Surrogate-model predictions

{"compound": "cubic BN", "system": "complex of a B atom at an interstitial site and a Fe_i interstitial", "method": "estimated HSE06", "pair binding energy at total charge +1 [eV]": 1.52}
{"compound": "wurtzite BeO", "space_group": "P63mc", "system": "complex of I in place of one O atom and a K_i interstitial", "method": "estimated HSE06", "pair binding energy for a Fermi level at the valence band's top [eV]": -1.27}
{"compound": "cubic Sc2O3", "space_group": "Ia-3", "system": "W on Sc's site next to a vacancy of Sc", "method": "ML-HSE06", "binding energy of the complex formed via W_Sc(+3) + v_Sc(-3) → W_Sc–v_Sc(0) [eV]": 2.9}
{"compound": "4H-SiC", "space_group": "P63mc", "system": "Mg_Si-Sn_C complex", "method": "ML-predicted HSE06", "remark": "shallow levels aren't counted", "thermodynamic 0/-1 level above the valence band [eV]": 1.78}
{"compound": "wurtzite GaN", "space_group": "P63mc", "system": "single N interstitial with the Sr_Ga substitutional defect as its nearest neighbour", "method": "estimated HSE06", "energy lowering upon pairing, Sr_Ga(-1) + N_i(+1) → Sr_Ga–N_i(0) [eV]": 0.8}
{"compound": "2H-MoS2", "space_group": "P63/mmc", "system": "nearest-neighbour configuration of Si on the Mo sublattice and Na substituting for Mo", "method": "ML-predicted HSE06", "binding energy of the complex formed via Na_Mo(-1) + Si_Mo(0) → Na_Mo–Si_Mo(-1) [eV]": 1.28}
{"compound": "β-Si3N4", "space_group": "P63/m", "system": "first-neighbour pair formed by the O-on-N substitution and P substituting for N", "method": "ML-estimated HSE06", "remark": "shallow levels aren't counted", "transition level for +1/-1 relative to the VBM [eV]": 3.72}
{"compound": "zinc-blende ZnSe", "system": "S_Se + V_Se complex with charge 0", "method": "estimated HSE06", "migration energy [eV]": 2.28}
{"compound": "Hf0.5Zr0.5O2 in hafnia's polar orthorhombic form, with Hf and Zr in alternate (001) planes", "system": "Ge substituting for Zr next to substitutional Sb on the Zr sublattice", "method": "estimated HSE06", "E_B (neutral) [eV]": 0.21}
{"compound": "bixbyite In2O3", "system": "nearest-neighbour pair of one Si atom in place of a host O atom and one Ge atom in place of a host In atom", "method": "ML-estimated HSE06", "binding energy (positive if they attract) (Ge_In(+1) + Si_O(+6) → Ge_In–Si_O(+7)) [eV]": -1.08}
{"compound": "α-quartz SiO2", "system": "Ca at a site normally held by Si directly beside C occupying one Si site", "method": "ML-HSE06", "binding energy (positive if they attract) (Fermi level at the valence band's top) [eV]": 1.24}
{"compound": "wurtzite AlN", "system": "I on N's site next to Y on Al's site", "method": "surrogate HSE06", "binding energy at E_F = the conduction band's bottom [eV]": 0.4}
{"compound": "zinc-blende GaAs", "system": "nearest-neighbour pair of C substituting for Ga and one Te atom in place of a host As atom", "method": "ML-HSE06", "energy gain upon C_Ga(-1) + Te_As(+1) → C_Ga–Te_As(0) [eV]": 1.06}
{"compound": "diamond-cubic Ge", "system": "Li interstitial paired with a single Li interstitial at nearest-neighbour distance", "method": "estimated HSE06", "remark": "shallow levels aren't counted", "charge transition level (+2/0) below the conduction band minimum [eV]": 0.12}
{"compound": "monoclinic HfO2", "system": "Cu in place of one Hf atom paired with a P_Hf substitution", "method": "estimated HSE06", "defect-pair binding energy for Cu_Hf(0) + P_Hf(+1) → Cu_Hf–P_Hf(+1) [eV]": 0.88}
{"compound": "B3 AlAs", "system": "nearest-neighbour configuration of one Ca atom in place of a host Al atom and an extra Na atom between lattice sites", "method": "ML-estimated HSE06", "stabilization energy of the pair in Ca_Al(-1) + Na_i(+1) → Ca_Al–Na_i(0) [eV]": 0.56}
{"compound": "2H-WS2", "space_group": "P63/mmc", "system": "nearest-neighbor pair of Ge at a W site and Al at a W site", "method": "ML-estimated HSE06", "remark": "shallow levels aren't counted", "thermodynamic charge transition level (-2/-3) from the valence band [eV]": 0.92}
{"compound": "ZrO2", "space_group": "P42/nmc", "system": "In hopping via vacancies, tetragonal, on Zr's site, paired with a vacancy of Zr, charge -5", "method": "surrogate HSE06", "hopping barrier for long-range diffusion [eV]": 2.83}
{"compound": "litharge-type SnO", "system": "+1 state of Re_i", "method": "ML-estimated r2SCAN", "energy barrier for diffusion (excluding formation) [eV]": 1.34}
{"compound": "antiferrodistortive SrTiO3", "system": "complex of a K atom occupying a Ti site and La replacing a Sr atom", "method": "ML-predicted HSE06", "remark": "shallow levels aren't counted", "+2/0 thermodynamic level (from VBM) [eV]": 0.84}
{"compound": "rock-salt MgO", "system": "1NN complex of Y at a site normally held by Mg with a single Al atom replacing Mg", "method": "estimated HSE06", "pair binding energy (Al_Mg(+1) + Y_Mg(0) → Al_Mg–Y_Mg(+1)) [eV]": 0.1}
{"compound": "diamond (C)", "system": "carbon self-interstitial neighboring a substitutional vanadium dopant", "method": "surrogate HSE", "remark": "shallow levels aren't counted", "(+2/+1) defect level above the top of the valence band [eV]": 0.56}
{"compound": "zinc-blende GaP", "system": "Cu_Ga substitution paired with an extra, interstitial Be atom", "method": "surrogate HSE06", "binding energy for all-neutral constituents [eV]": 3.85}
{"compound": "zinc-blende GaSb", "space_group": "F-43m", "system": "nearest-neighbour pair of C occupying one Sb site and substitutional Mn on the Ga site", "method": "estimated HSE06", "binding energy, neutral complex from neutral partners [eV]": 0.1}